Properties predicted by machine learning for materials that may not exist (not simulated directly)

[ML-DFT-r2SCAN] Li12TaSb3O16 (I4/mmm, No. 139): E_CB2 − E_CB1 = 0.66 eV
[ML-DFT-r2SCAN] Rb2Mo3Te3O16 (C2, No. 5): E_CB2 − E_CB1 = 0.04 eV
[ML-DFT-r2SCAN] MgGe2B2O8 (Pnma, No. 62): E_CB2 − E_CB1 = 0.80 eV
[ML-r2SCAN+rVV10] C14H10Ag2N2O9 (C2/c): E_CB2 − E_CB1 = 0.01 eV
[ML-DFT-r2SCAN] BaYAuSe3 (Cmcm, No. 63): E_CB2 − E_CB1 = 0.07 eV
[ML-r2SCAN+rVV10] RbErS2Cl3O2 (R3m): E_CB2 − E_CB1 = 0.22 eV
[ML-DFT-r2SCAN] Sr8La3AmBi4O24 (C2/m, No. 12): E_CB2 − E_CB1 = 0.30 eV
[ML-r2SCAN+rVV10] Zr6VBr11 (P-1): E_CB2 − E_CB1 = 0.07 eV
[ML-DFT-r2SCAN] NaAg5F6 (C2/m): E_CB2 − E_CB1 = 4.31 eV
[ML-r2SCAN+rVV10] Ba3Si4As6 (P21/m, No. 11): E_CB2 − E_CB1 = 0.28 eV
[ML-DFT-r2SCAN] beta-BaCu4S3: E_CB2 − E_CB1 = 0.82 eV
[ML-DFT-r2SCAN] Na2ThF6 (P-62m, No. 189): E_CB2 − E_CB1 = 0.15 eV
[ML-r2SCAN+rVV10] C10H11AuITb3 (P-1, No. 2): E_CB2 − E_CB1 = 0.26 eV
[ML-DFT-r2SCAN] SrGaAsO (P63mc, No. 186): E_CB2 − E_CB1 = 0.27 eV
[ML-r2SCAN+rVV10] ordered CsZnSe0.5S0.5 (Amm2, No. 38): E_CB2 − E_CB1 = 0.61 eV
[ML-r2SCAN+rVV10] KIn3AuCl7 (P-1, No. 2): E_CB2 − E_CB1 = 0.57 eV